Values estimated by a neural network for possibly hypothetical materials (not calculations).

According to ML-r2SCAN+rVV10, hexagonal Ta2GaC(0001) on a hexagonal Pt2Si3(0001) substrate (remark: this method failed a lab check) has a work of separation (WoS) of 4.14 J/m^2.
According to ML-HSE06 + SOC, Si0.15625Ge0.84375/Ge on GaAs(001) (remark: this method failed a lab check) has a valence band offset Ev(Si0.15625Ge0.84375) − Ev(Ge) of -0.13 eV.
According to ML-r2SCAN+rVV10 with HSE06 band edges, the hexagonal MoSe2(0001)/tetragonal Cu2ZnSnSe4(100) heterojunction has a valence band offset Ev(MoSe2) − Ev(Cu2ZnSnSe4) of 0.42 eV.
At the ML-r2SCAN+rVV10 level, tetragonal CoSn2(101) on a tetragonal Ta3B2(110) substrate (remark: this method failed a lab check) shows a work of separation (WoS) of 3.46 J/m^2.
According to ML-r2SCAN+rVV10, the (11-20) surface of YSc3Sn12Se18 in R-3 has a valence band maximum below the vacuum level of 4.70 eV.
At the ML-r2SCAN+rVV10 level, Cd(0001) in contact with ZrO2(001) (baddeleyite structure) (remark: this method failed a lab check) shows an interfacial cleavage energy of 0.56 J/m^2.
At the ML-r2SCAN+rVV10 level, glassy HfTiON (33.1 at.% Hf, 5.4 at.% Ti, 30.8 at.% O and 30.8 at.% N) (remark: a learned potential made the glass) shows a density (d) of 9.39 g/cm³.
According to ML-r2SCAN with HSE06 band edges, P on Se's site in MgGa4P4Se in R3m (in the growth that favours it most) (remark: further charges may be stable) has a defect formation energy with EF halfway between the VBM and CBM of -0.03 eV.
At the ML model of a learned potential level, glassy SiTaTiON (28.8 at.% Si, 6.6 at.% Ta, 1.1 at.% Ti, 38.1 at.% O and 25.4 at.% N) shows a mass per unit volume of 3.73 g/cm³.
According to ML-HSE06+D3, K2WO4 in I4/mmm has a predicted Eg of 3.02 eV.
At the ML-DFT (r2SCAN) level, the amorphous HfO2–crystalline NbVN2 interface (remark: a learned potential made the glass; this method failed a lab check) shows an EWF of 3.80 eV.
At the ML-r2SCAN+rVV10 with HSE06 band edges level, Pb(111) in contact with MgO(110) (rock salt structure) shows a barrier height ΦBn of 3.06 eV.
According to an ML model of a learned potential, glassy silicon aluminum titanium oxide (Si0.69Al0.22Ti0.09O1.89) has a mass per unit volume of 2.32 g/cm³.
At the ML-DFT (r2SCAN) level, the Nb–P exchange defect in NbP in P-6m2 (charge: 0) shows a formation energy of a pair of neighbouring anti-site defects of 7.56 eV.
According to an ML model of a learned potential, amorphous Ge13Sb16S71 has a mass per unit volume of 3.05 g/cm³.
According to ML-hybrid DFT (HSE06), a N-on-S substitution in Mg5SeS4 in I4/mmm (remark: further charges may be stable) has a (+/0) charge transition level above the VBM of 0.41 eV.